Machine-learning estimates, not calculations

## P6_3/mmc Zn(0001) with a P6/mmm AlB2(10-12) overlayer
ML-estimated r2SCAN+rVV10 results
separation work: 1.41 J m-2

## Cmc2_1 SrBi2Ta2O9(100) with a Fm-3m HgF2(100) overlayer
ML-estimated r2SCAN+rVV10 results
separation work: 2.15 J m-2

## P6_3/mmc Co(10-10) with a P6/mmm ZrB2(10-11) overlayer
ML-estimated r2SCAN+rVV10 results
separation work: 3.67 J m-2

## Fd-3m Gd2Sn2O7(110) with a Pm-3m Na3OCl(110) overlayer
ML-estimated r2SCAN+rVV10 results
separation work: 1.17 J m-2

## Fddd TiSi2(010) on Pm-3m YZn(110)
ML-estimated r2SCAN+rVV10 results
separation work: 2.59 J m-2

## Fm-3m CoSi2(110) with a Pm-3m TbHg(100) overlayer
ML-estimated r2SCAN+rVV10 results
separation work: 3.44 J m-2

## C2/c Nb2O5(001) with a C2/m Nb2Se(100) overlayer
ML-estimated r2SCAN+rVV10 results
remark: this method failed a lab check: work of separation
separation work: 1.32 J m-2

## Fd-3m LaNi2(110) with a P6_3/mmc TiSe(10-10) overlayer
ML-estimated r2SCAN+rVV10 results
separation work: 1.9 J m-2

## Cmcm TiSi2(010) with an I4/m Ta4N5(001) overlayer
ML-estimated r2SCAN+rVV10 results
separation work: 3.19 J m-2

## Cmcm Hf3AlN(001) with a P-6m2 LiPd(10-11) overlayer
ML-estimated r2SCAN+rVV10 results
separation work: 2.72 J m-2

## I4_1/a BaMoO4(101) with a P6/mmm NbAu2(10-10) overlayer
ML-estimated r2SCAN+rVV10 results
remark: this method failed a lab check: work of separation
separation work: 1.44 J m-2

## P6_3/mmc La(0001) with a Pm-3m MgPd(100) overlayer
ML-estimated r2SCAN+rVV10 results
separation work: 3.14 J m-2

## I4/mmm VNi3(001) on I4/mcm Nb5Si3(110)
ML-estimated r2SCAN+rVV10 results
separation work: 4.82 J m-2

## P6/mmm LaGa2(10-11) with a Pm-3m LuMg(110) overlayer
ML-estimated r2SCAN+rVV10 results
separation work: 2.13 J m-2

## P-3m1 La2O2S(0001) with a C2/m TaTe2(20-1) overlayer
ML-estimated r2SCAN+rVV10 results
remark: this method failed a lab check: work of separation
separation work: 0.43 J m-2

## Pm-3m ScRh3(111) on Im-3m Cr(100)
ML-estimated r2SCAN+rVV10 results
separation work: 3.86 J m-2

## I-42d CuBSe2(101) with a P6_3/mmc Zn(10-10) overlayer
ML-estimated r2SCAN+rVV10 results
remark: this method failed a lab check: work of separation
separation work: 1.12 J m-2

## CuAu(101) bonded to TaN-ended ε-TaN-type TaN(0001)
ML-estimated r2SCAN+rVV10 results
remark: this method has passed no lab check, and failed one on pairs that react
ideal work of separation (W_sep): 1.94 J m-2

## R-3m RbLaS2(10-14) with a Pbcn FeAl3Si2(110) overlayer
ML-estimated r2SCAN+rVV10 results
remark: this method failed a lab check: work of separation
separation work: 0.82 J m-2

## F-43m BeTe(110) with a F-43m TbNiSb(110) overlayer
ML-estimated r2SCAN+rVV10 results
separation work: 0.95 J m-2

## Immm Sr2PdO3(001) with a Pm-3m MgPd(110) overlayer
ML-estimated r2SCAN+rVV10 results
remark: this method failed a lab check: work of separation
separation work: 0.96 J m-2

## R-3m RbSmO2(10-14) with a Pm-3m ErMg(100) overlayer
ML-estimated r2SCAN+rVV10 results
remark: this method failed a lab check: work of separation
separation work: 1.72 J m-2

## Fm-3m LiBr(110) with an Im-3m W(110) overlayer
ML-estimated r2SCAN+rVV10 results
remark: this method failed a lab check: work of separation
separation work: 0.6 J m-2

## I4/mcm Hf2Si(001) with a P6_3/mmc Ti2GaN(10-11) overlayer
ML-estimated r2SCAN+rVV10 results
separation work: 3.18 J m-2

## P63/mmc AuSn(0001) on Cmcm Zr3AlN(001)
ML-estimated r2SCAN+rVV10 results
separation work: 2.99 J m-2

## P4_12_12 SiO2(100) with a Fm-3m Ag(110) overlayer
ML-estimated r2SCAN+rVV10 results
remark: this method failed a lab check: work of separation
separation work: 1.61 J m-2

## I4_1/amd ThCl4(001) with a Fd-3m ZnGa2O4(100) overlayer
ML-estimated r2SCAN+rVV10 results
separation work: 1.13 J m-2

## Pb(001) bonded to Si-ended RuSi(111)
ML-estimated r2SCAN+rVV10 results
remark: this method has passed no lab check, and failed one on pairs that react
ideal work of separation (W_sep): 1.36 J m-2

## P42/mnm MoO2(001) on I4/mcm V5Si3(100)
ML-estimated r2SCAN+rVV10 results
separation work: 4.51 J m-2

## Pm-3m YbIn(111) on Fm-3m ScAs(100)
ML-estimated r2SCAN+rVV10 results
separation work: 1.35 J m-2

## Cmcm HfTe5(010) on P43212 Cu2S(102)
ML-estimated r2SCAN+rVV10 results
remark: this method failed a lab check: work of separation
separation work: 0.44 J m-2

## Rh(001) on NaF(110) (rock salt structure)
ML-estimated r2SCAN+rVV10 results
remark: this method failed a lab check: a work of adhesion's change between two substrates
ideal work of separation (W_sep): 0.74 J m-2